These calculated values have been blurred a little, so none is exact

Formula; Symmetry; Case; Functional; Remark; Result
Ti; P63/mmc; tin hopping via vacancies, hcp, on Ti's site, paired with a vacancy of Ti; approximate r2SCAN; -; hopping barrier for long-range diffusion (within the (0 0 1) plane) 0.92 eV
rock-salt MgO; -; Ga on the Mg site next to Li on the Mg site; approximate HSE06; -; 0/-2 level relative to the VBM 6.11 eV
C; Fd-3m; Ge in place of one C atom paired with S replacing a C atom; approximate HSE06; -; energy of the 0/-1 transition below the conduction band bottom 0.52 eV
α-quartz SiO2; P3221; complex of a single Hf atom replacing Si and a single Li interstitial at nearest-neighbour separation; approximate HSE06; "the host may rearrange around Hf_Si–Li_i(-1); the host may rearrange around Li_i(-1)"; binding energy when E_F lies at the conduction band's bottom 1.33 eV
BN; F-43m; O_N-V_N pair; approximate HSE06; "O_N–v_N can rearrange into a lower defect; at or just beyond a band edge in HSE06"; ε(+3/+2) above the valence band maximum 0.29 eV
sphalerite (ZnS); -; single Al atom replacing Zn with a single Al atom replacing Zn as its nearest neighbour; approximate HSE06; -; binding energy with pair and constituents neutral 0.39 eV
cubic BAs; F-43m; V_B-H_i complex; approximate HSE06; -; binding energy (positive if they attract) (between neutral defects) 2.45 eV
monoclinic HfO2; -; single Li interstitial paired with substitutional Lu on the Hf site at nearest-neighbour distance; approximate HSE06; -; neutral binding energy 5.47 eV
zinc-blende GaAs; -; V_As vacancy beside tellurium substituting for arsenic; approximate HSE06; "the host may rearrange around Te_As–v_As(0); Te_As–v_As can rearrange into a lower defect; v_As can rearrange into a lower defect"; fixed-charge binding energy (q = 0) 1.1 eV
zircon (ZrSiO4); -; P on Si's site next to a vacancy of Si; approximate HSE06; "P_Si–v_Si can rearrange into a lower defect; v_Si(0) can rearrange into a lower defect; the host may rearrange around v_Si(0); v_Si can rearrange into a lower defect"; E_B (neutral) 3.81 eV
bixbyite In2O3; -; nearest-neighbor pair of a F atom at an interstitial site and a Zn_In substitution; approximate HSE06; "Zn_In–F_i(0) can rearrange into a lower defect; the host may rearrange around Zn_In–F_i(0); Zn_In–F_i can rearrange into a lower defect"; 0/-1 thermodynamic level (from VBM) 1.25 eV
Ga2O3; C2/m; -3 state of In substituting Ga and migrating via a Ga vacancy, β-phase; approximate r2SCAN; The r2SCAN search in the smaller supercell gave a path whose top lies 0.4 eV above this path's highest saddle in that same cell; kinetic barrier to long-range diffusion (along [0 1 0]) 1.95 eV
cuprite Cu2O; -; vacant Cu site adjacent to the V_O defect; approximate HSE06; the host may rearrange around v_Cu(0); neutral binding energy -0.31 eV
c-Si; -; Te on Si's site next to Te on Si's site; approximate HSE06; -; binding energy (positive if they attract) (Fermi level at the valence band's top) -0.03 eV
HfZrO4; Pc; interstitial tantalum diffusion, ordered ferroelectric, charge +2, unpaired electrons: 1; approximate r2SCAN; -; migration enthalpy (along [0 0 1]) 2.07 eV
alpha-quartz GeO2; P3121; N on O's site; approximate HSE06; -; ε(+1/0) − E_V 1.56 eV
anatase TiO2; -; V_O vacancy beside a F atom occupying an O site; approximate HSE06; -; Fermi-level-dependent binding energy at the host's own trapped hole's level 0 eV
w-AlN; -; Hf substituting for Al with Zn on the Al sublattice as its nearest neighbour; approximate HSE06; -; binding energy when E_F lies at mid-gap 0.67 eV
zinc-blende CdTe; F-43m; empty Te lattice site in the first coordination shell of the Ag-on-Cd substitution; approximate HSE06; -; binding energy of the neutral pair 1.76 eV
4H-SiC; P63mc; B_Si substitutional defect as a nearest neighbour of Be on the Si sublattice; approximate HSE06; -; energy of the 0/-1 transition above the valence band top 0.57 eV
wurtzite GaN; -; nearest-neighbour configuration of the As-on-N substitution and C substituting for N; approximate HSE06; -; ε(+1/0) − E_V 1.36 eV
β-Si3N4; P63/m; complex of oxygen replacing a nitrogen atom and a V_Si vacancy; approximate HSE06; "the host may rearrange around O_N–v_Si(-1); O_N–v_Si can rearrange into a lower defect"; depth of the -1/-3 level below the CBM 3.35 eV
orthorhombic Si2N2O; -; +1 state of the interstitial Ru atom, unpaired electrons: 3; approximate r2SCAN; -; migration enthalpy (along [0 0 1]) 0.52 eV
InGaZnO4; P2/m; Li on Zn's site next to N on O's site, an ordered alloy; approximate HSE06; "the host may rearrange around Li_Zn–N_O(+6); Li_Zn–N_O(+6) may not be converged; N_O(+5) may not be converged"; binding energy (positive if they attract) (Fermi level at the valence band's top) 1.15 eV
germanium; -; arsenic replacing a germanium atom beside an As_Ge substitution; approximate HSE06; -; binding energy evaluated at mid-gap -0.49 eV
alpha-Al2O3; -; nearest-neighbour configuration of one Hf atom in place of a host Al atom and a vacancy on the O sublattice; approximate HSE06; -; binding energy of the pair in charge state +1 0.05 eV
2H-WSe2; -; missing tungsten atom; approximate HSE06; at or just beyond a band edge in HSE06; energy of the +1/0 transition above the valence band top -0.19 eV
hexagonal La2O3; P-3m1; complex of a N_O substitution and silicon replacing a lanthanum atom; approximate HSE06; -; +2/0 charge-state transition energy above the VBM 2.17 eV
zinc-blende InP; -; In vacancy beside Si substituting for In; approximate HSE06; Si_In–v_In can rearrange into a lower defect; transition level above valence band (-1/-2) 1.35 eV
AlAs; F-43m; +1 state of In(i), zinc-blende; approximate HSE06; -; energy barrier for diffusion (excluding formation) (in all three dimensions) 0.59 eV
baddeleyite (ZrO2); -; La on Zr's site next to Ta on Zr's site; approximate HSE06; -; 0/-1 charge-state transition energy above the VBM 4.55 eV
InGaAs2; P-4m2; +2 state of Sn_i, ordered zinc-blende; approximate HSE06; In r2SCAN a form with the displaced host atom further from the guest, or the host further rearranged, lies up to 0.1 eV below the lowest compact form; long-range migration barrier (within the (0 0 1) plane) 1.08 eV